# Machine-learning estimates

When In0.1875Al0.8125As0.0625P0.9375/AlAs0.625P0.375 on GaAs(110) is calculated with ML-HSE06+SOC (remark: this method failed a lab check), the valence band step from the second layer to the first layer is -0.14 eV.
When Mg$_{5}$PtCu$_{4}$ intermetallic in P4/mmm is calculated with ML-r²SCAN, the predicted band gap is 0.00 eV.
We ran ML-r²SCAN on Zr3Ti4Nb2 in R-3m and found that its intrinsic resistivity at 300 K is 149 μΩ-cm.
When Li2Ga2(O2)(PO4)2 in P-1 is calculated with ML-r2SCAN+U, the E$_{form}$ is -2.26 eV atom⁻¹.